ML estimates for possibly hypothetical materials (not simulated directly).

crystal	space group	theory	remark	result
Cs2SBr4	C2/c	ML-r²SCAN+rVV10	-	electron band mass 2.35 m_0
interface of AlAs with AlSb, coherently strained to (001)-oriented GaAs	-	ML-HSE06 + SOC	this method failed a lab check	conduction band offset Ec(second layer) − Ec(first layer) -0.12 eV
LaCrTe	P4/nmm	ML-r²SCAN+rVV10	-	G-modulus 29.4 GPa
La2IrIn	Cmcm	ML-DFT-r2SCAN	-	plasma frequency 3.07 eV